Learned estimates of DFT results for possibly hypothetical materials (not first-principles results)

When the interface between hafnium(0001) and barium fluoride (110) is calculated with ML-r2SCAN+rVV10 with HSE06 band edges, the n-type SBH is 2.17 eV.